compound & symmetry & method & interband ε2 (1 eV) \\
\hline
Li3MgGa2 & P63/mmc & ML-r²SCAN & 16.6 \\
Ca$_{3}$CuFe & Pmmn, No. 59 & ML-r²SCAN & 29.2 \\
HfPd2Al & Pnma & ML-r²SCAN & 33.2 \\
SbAuSe & P3m1 & ML-r2SCAN+rVV10 & 67 \\
AuNb$_{2}$Pt & Pmmm, No. 47 & ML-r²SCAN & 38.2 \\
Zr2Fe3Zn & R-3m & ML-r²SCAN & 43.5 \\
Co4SnTePd4Pt8 & I4/mmm & ML-r²SCAN & 48.8 \\
Mo$_{7}$Ta$_{9}$ & Pm-3m, No. 221 & ML-r²SCAN & 24.1 \\
Ta3Mo3N4 & P4mm & ML-r²SCAN & 24.4 \\
As$_{6}$Ir$_{4}$PdSr$_{6}$W$_{31}$ & Cmcm, No. 63 & ML-r²SCAN & 32.2 \\
La$_{5}$Y & Pmmn, No. 59 & ML-r²SCAN & 48.1 \\
AgAu$_{6}$Bi & P4/mmm, No. 123 & ML-r²SCAN & 48.7 \\
Cu$_{2}$GaZn$_{3}$ & C2/m, No. 12 & ML-r²SCAN & 36.3 \\
AuSn3Te4 & Pm & ML-r2SCAN+rVV10 & 30.2 \\
SnTaV$_{2}$ & P4$_{2}$/mmc, No. 131 & ML-r²SCAN & 35.8 \\
SrIr5 & Cmmm & ML-r²SCAN & 57 \\
AuSr$_{4}$Zn$_{3}$ & P4/mmm, No. 123 & ML-r2SCAN+rVV10 & 17.2 \\
FeMn$_{2}$NTa & P4/mmm, No. 123 & ML-r²SCAN & 26.6 \\
MnNiRuSb & F-43m, No. 216 & ML-r²SCAN & 13.6 \\
CuRh$_{14}$Zn & P4/mmm, No. 123 & ML-r²SCAN & 90 \\
Ni$_{4}$RhSc$_{5}$ & P4/mmm, No. 123 & ML-r²SCAN & 15.7 \\
AuMn$_{5}$S$_{8}$ & F-43m, No. 216 & ML-r²SCAN & 12.9 \\
Al$_{4}$In$_{3}$PtSr$_{2}$Ta$_{3}$Ti & P-4m2, No. 115 & ML-r²SCAN & 26.7 \\
GaLa$_{2}$Pd$_{3}$Zn$_{4}$ & P-4m2, No. 115 & ML-r²SCAN & 41.2 \\
LaMg6Pd6 & Immm & ML-r²SCAN & 39.7 \\
AlLa$_{2}$Pd$_{4}$Si$_{3}$ & P-4m2, No. 115 & ML-r²SCAN & 27.3 \\
LaRuYZn & F-43m, No. 216 & ML-r²SCAN & 32.5 \\
Ag$_{7}$Sc & Fm-3m, No. 225 & ML-r²SCAN & 40.3 \\
PdSr$_{3}$ & Cmcm, No. 63 & ML-r2SCAN+rVV10 & 30.5 \\
Ag$_{2}$Au$_{3}$Ba$_{3}$Ca$_{4}$La$_{2}$ & C2/m, No. 12 & ML-r²SCAN & 31.8 \\
Ag$_{8}$AlY$_{10}$Zn & Ama2, No. 40 & ML-r²SCAN & 35.3 \\
PdSr & P6$_{3}$/mmc, No. 194 & ML-r²SCAN & 16.9 \\